Machine-learning estimates, not calculations

{"compound": "hexagonal gallium nitride", "system": "(N_Ga–F_N) defect complex", "method": "ML-predicted HSE06", "binding energy E_b (> 0 is attractive) for F_N^{+2} + N_Ga^{-1} ⇌ (F_N–N_Ga)^{+1} [eV]": 3.26}
{"compound": "sapphire (alumina)", "system": "(N_O–I_O) defect complex", "method": "ML-predicted HSE06", "binding energy E_b (> 0 is attractive) for I_O^{+1} + N_O^{+2} ⇌ (I_O–N_O)^{+3} [eV]": 0.47}
{"compound": "ferroelectric orthorhombic hafnium oxide", "system": "(Co_i–Ti_Hf) defect complex", "method": "ML-estimated HSE06", "binding energy E_b (> 0 is attractive) for Ti_Hf^{0} + Co_i^{+3} ⇌ (Ti_Hf–Co_i)^{+3} [eV]": 0.58}
{"compound": "monoclinic ZrO2", "space_group": "P21/c", "system": "S on O's site next to Y on Zr's site", "method": "ML-estimated HSE06", "binding energy E_b (> 0 is attractive) for S_O^{+4} + Y_Zr^{-1} ⇌ (S_O–Y_Zr)^{+3} [eV]": 1.07}
{"compound": "zincblende gallium arsenide", "space_group": "#216", "system": "(B_Ga–Ag_Ga) defect complex", "method": "ML-predicted HSE06", "binding energy E_b (> 0 is attractive) for neutral pair from neutral constituents [eV]": 0.16}
{"compound": "beta-gallium oxide", "space_group": "#12", "system": "(Br_O–Be_Ga) defect complex", "method": "estimated HSE06", "binding energy E_b (> 0 is attractive) for Fermi level at the host's own trapped hole's level [eV]": 0.77}
{"compound": "2H-aluminum nitride", "system": "(Ti_Al–Cl_N) defect complex", "method": "ML-estimated HSE06", "binding energy E_b (> 0 is attractive) for Cl_N^{+2} + Ti_Al^{+1} ⇌ (Cl_N–Ti_Al)^{+3} [eV]": -1.12}
{"compound": "antiferrodistortive strontium titanate", "system": "(Zn_Sr–Mg_Sr) defect complex", "method": "surrogate HSE06", "binding energy E_b (> 0 is attractive) for Mg_Sr^{0} + Zn_Sr^{-2} ⇌ (Mg_Sr–Zn_Sr)^{-2} [eV]": 0.04}
{"compound": "gallium antimonide-I", "system": "(Te_Sb–Mg_Ga) defect complex", "method": "estimated HSE06", "binding energy E_b (> 0 is attractive) for Mg_Ga^{-1} + Te_Sb^{+1} ⇌ (Mg_Ga–Te_Sb)^{0} [eV]": 0.53}
{"compound": "cubic Sc2O3", "space_group": "Ia-3", "system": "C on O's site next to Zr on Sc's site", "method": "surrogate HSE06", "binding energy E_b (> 0 is attractive) for C_O^{-2} + Zr_Sc^{+1} ⇌ (C_O–Zr_Sc)^{-1} [eV]": 1.24}
{"compound": "silicon-I", "system": "(Mn_i–Fe_i) defect complex", "method": "surrogate HSE06", "binding energy E_b (> 0 is attractive) for Fermi level at the conduction band minimum [eV]": 0.57}
{"compound": "3C-silicon carbide", "system": "(Zr_Si–Na_C) defect complex", "method": "ML-estimated HSE06", "binding energy E_b (> 0 is attractive) for Na_C^{+1} + Zr_Si^{0} ⇌ (Na_C–Zr_Si)^{+1} [eV]": 0.98}
{"compound": "zincblende SiGe", "system": "(Sn_Ge–In_Ge) defect complex, ordered alloy structure", "method": "estimated HSE06", "binding energy E_b (> 0 is attractive) for Fermi level at the conduction band minimum [eV]": -0.02}
{"compound": "bixbyite indium oxide", "system": "(P_In–C_O) defect complex", "method": "estimated HSE06", "binding energy E_b (> 0 is attractive) for C_O^{+2} + P_In^{+2} ⇌ (C_O–P_In)^{+4} [eV]": 1.61}
{"compound": "rocksalt magnesium oxide", "system": "(V_Mg–Te_O) defect complex", "method": "estimated HSE06", "binding energy E_b (> 0 is attractive) for Fermi level at the valence band maximum [eV]": 5.81}
{"compound": "CaF2", "space_group": "Fm-3m", "system": "Nb on Ca's site next to Zr on Ca's site", "method": "ML-estimated HSE06", "binding energy E_b (> 0 is attractive) for Nb_Ca^{-1} + Zr_Ca^{-1} ⇌ (Nb_Ca–Zr_Ca)^{-2} [eV]": 1.01}